Formula, Space group, Method, Remark, Result
NbMoInB₂(021) slab, No. 59, ML-r2SCAN meta-GGA, -, vacuum work function 4.33 eV
Hg5Li4, I4/mmm, ML-r2SCAN meta-GGA, -, B_0 34.8 GPa
"non-crystalline Se-Sn-Te (18 at.% Sn and 17 at.% Te, balance Se)", -, ML-r2SCAN+rVV10, a learned potential made the glass, mass density (ρ) 4.86 g/cm^3
Pr₂Ti₂O₇, No. 227, ML-r2SCAN meta-GGA, -, shear modulus G 100 GPa
interface between WIr₃ and AlGaN₂ (10-10), -, ML-r2SCAN with HSE06 band edges, this method failed a lab check, n-type barrier height 2.11 eV
amorphous Si43Y32Ti25 oxide, -, an ML model of a learned potential, -, mass density (ρ) 3.70 g/cm^3
K2Y2B2TeO10, P21/c, ML-r2SCAN meta-GGA, -, shear modulus G 44.6 GPa
RbAgC2, Pccm, an ML model of an optimally tuned hybrid, -, predicted band gap E_g 4.70 eV